Surrogate-model predictions

ML-predicted HSE06 run on Si2N2O (Cmc21), Ag substituting for Si next to P on the N site (remark: shallow levels aren't counted) finished: transition level for +2/+1 relative to the VBM = 0.92 eV
estimated HSE06 run on β-Si3N4, B occupying one Si site and substitutional Zr on the Si site on neighbouring sites finished: binding energy in the neutral charge state = 0.45 eV
ML-predicted HSE06 run on c-In2O3, Ca occupying one In site in the first coordination shell of one Cr atom in an interstitial position (remark: shallow levels aren't counted) finished: ε(+3/+2) referenced to the valence band edge = 0.08 eV
ML-predicted HSE06 run on monoclinic Ga2O3, complex of a niobium atom occupying a gallium site and an oxygen interstitial finished: binding energy (positive if they attract) (Nb_Ga(+1) + O_i(-2) → Nb_Ga–O_i(-1)) = 1.78 eV
ML-predicted HSE06 run on 3C-SiC, complex of P at a Si site and the C vacancy (remark: shallow levels aren't counted) finished: +2/+1 level relative to the VBM = 1.04 eV
ML-predicted HSE06 run on SnO2 (P42/mnm), Hf interstitial with charge +3, rutile finished: migration barrier = 1.42 eV
surrogate HSE06 run on ZB InP, substitutional Mg on the In site in the first coordination shell of Ga at a site normally held by P finished: binding energy (positive if they attract) (Ga_P(+4) + Mg_In(-1) → Ga_P–Mg_In(+3)) = 1.7 eV
ML-estimated HSE06 run on wurtzite GaN, substitutional C on the Ga site next to Ca at a site normally held by Ga finished: fixed-charge binding energy for C_Ga(+1) + Ca_Ga(0) → C_Ga–Ca_Ga(+1) = 1.52 eV
estimated r2SCAN run on Al2O3 (C2/m), molybdenum migration by the interstitial mechanism, θ-phase, charge +4 finished: migration barrier = 1.67 eV
surrogate r2SCAN run on ZnTe, C_Te-V_Te pair with charge -2, zinc-blende finished: migration energy = 2.12 eV
estimated HSE06 run on α-quartz SiO2 (P3221), nearest-neighbor pair of an O interstitial and substitutional N on the O sublattice finished: binding energy (positive if they attract) (N_O(-1) + O_i(-2) → N_O–O_i(-3)) = -1.53 eV
ML-estimated HSE06 run on w-AlN, complex of C on the N site and Fe on the Al site (remark: shallow levels aren't counted) finished: ε(+4/+1) above the valence band maximum = 0.56 eV
ML-HSE06 run on bixbyite Y2O3, defect pair of a F-for-O substitution and vanadium at an interstitial site (remark: shallow levels aren't counted) finished: (2+/+) defect level above the top of the valence band = 4.13 eV
surrogate HSE06 run on zinc-blende GaAs, Mo on Ga's site next to interstitial H (remark: shallow levels aren't counted) finished: +2/+1 level below the conduction band minimum = 1.23 eV
surrogate HSE06 run on cubic BN, one Sr atom in place of a host B atom and the Nb-on-B substitution on neighbouring sites (remark: shallow levels aren't counted) finished: ε(-1/-2) above the valence band maximum = 5.79 eV
ML-estimated r2SCAN run on TaC (Fm-3m), Zn hopping via vacancies, rock-salt, on Ta's site, paired with a vacancy of Ta finished: long-range migration barrier = 4.35 eV
ML-predicted HSE06 run on diamond, N on C's site next to interstitial F finished: stabilization energy of the pair in N_C(+1) + F_i(-1) → N_C–F_i(0) = 2.24 eV
surrogate HSE06 run on ferroelectric orthorhombic HfO2, Sc occupying one Hf site with Si occupying one O site as its nearest neighbour finished: binding energy (positive if they attract) (Sc_Hf(-1) + Si_O(0) → Sc_Hf–Si_O(-1)) = 0.3 eV
ML-predicted HSE06 run on HfZrO4 (Pc), first-neighbour pair formed by P substituting for Hf and Ti on the Hf sublattice, an ordered alloy finished: binding energy of the pair in charge state 0 = 0.39 eV
ML-HSE06 run on rhombohedral LaAlO3 (R-3c), Ti substituting for Al and In occupying one Al site side by side finished: binding energy for In_Al(0) + Ti_Al(0) → In_Al–Ti_Al(0) = 0.04 eV
ML-estimated HSE06 run on α-SnO (P4/nmm), complex of an In_Sn substitution and substitutional Mn on the Sn sublattice finished: binding energy (attraction positive) for In_Sn(-1) + Mn_Sn(+1) → In_Sn–Mn_Sn(0) = 0.36 eV
ML-r2SCAN run on CdTe (F-43m), mobile interstitial In, q = +1, zinc-blende finished: migration enthalpy = 0.87 eV
ML-predicted HSE06 run on InGaZnO4 (P2/m), B_Ga-Be_Ga complex, an ordered alloy finished: complex binding energy for total charge +2 = 0.26 eV
surrogate HSE06 run on monoclinic ZrO2 (P21/c), nearest-neighbor pair of W in place of one Zr atom and Be on the Zr site finished: complex binding energy, Be_Zr(0) + W_Zr(+2) → Be_Zr–W_Zr(+2) = 0.53 eV